The following values are all machine-learning estimates of the named functional's results, rather than calculations or measurements. Some random noise has been added.

At the surrogate r2SCAN+rVV10 level, the relaxed separation work for the TiAl(101)/CaO(001) stack with 4.4e14 atoms/cm² of F between the layers (remark: this method failed a lab check: a work of adhesion's change between two substrates) is 0.97 J m-2.
Surrogate hybrid DFT (HSE06) | Al on the Zn site neighboring an interstitial Nb atom in zinc-blende ZnS | pairing energy (positive = bound) for neutral defects | about 0.8 eV
The entry for the Cu(001)-on-SnO₂(110) interface carrying 12.8 atoms/nm² of Zr (remark: this method failed a lab check: a work of adhesion's change between two substrates) records the surrogate r2SCAN+rVV10 relaxed work of separation (cost per unit area of detaching the film, with the impurity on the more favourable face) as 1.2 J m-2.
Surrogate hybrid DFT (HSE06) puts the pairing energy (neutral defects, positive = bound) for Ca substituting for Si adjacent to Bi substituting for C in 4H-silicon carbide (P63mc) at about 3.0 eV.
Note that the surrogate DFT (r2SCAN) dopant segregation energy for Zr₃In on Si(001) with a single Se atom replacing Si at the interface (remark: an idealized interface) is about -3.21 eV.
We consider RuAl(110) on NiGe(011) with 4.9e14 atoms/cm² of B where the two meet (remark: this method has passed no lab check, and failed one on pairs that react), for which the surrogate r2SCAN+rVV10 work of adhesion (energy per area to part the interface into relaxed surfaces, leaving the impurity where the energy is lower) is about 2.89 J m-2.
In the surrogate DFT (r2SCAN) description of interstitial S at an interface site in the Pt₂Si/SiGe(110) stack (remark: an idealized interface), the segregation energy (minimum dopant energy over interface sites minus its energy within the semiconductor) is about -1.5 eV.
Surrogate hybrid DFT (HSE06) predicts the pair binding energy (isolated defects minus complex) for neutral pair from neutral constituents for Al on Ge's site next to Be on Ge's site in diamond-cubic Ge (Fd-3m) to be -0.01 eV.
Using surrogate hybrid DFT (HSE06), we find that the pair binding energy for neutral pair from neutral constituents (energy released on pairing) for interstitial Pt next to interstitial Sc in zinc-blende SiGe (F-43m, an ordered alloy) is about 1.52 eV.
Using surrogate hybrid DFT (HSE06), we find that the binding energy of the complex (neutral defects, > 0 is attractive) for La on Sc's site next to vanadium on Sc's site in cubic Sc2O3 (Ia-3) is 0.8 eV.
Surrogate DFT (r2SCAN) predicts the relaxed interfacial work of separation for the Mo(110)/NbC(001) junction incorporating 0.43 ML of B (remark: not checked against measurements) to be 3.16 J m-2.
